Estimates, from a fitted model

Each compound, then its ML-estimated atomic volume [Å³]
FKMn₅O₁₁U | 12.06
H₂LiNpO₇Se | 12.34
Ba2UO5 | 17.72
Rb₂UO₄Cl₃.₆Br₀.₄H₄ | 19.57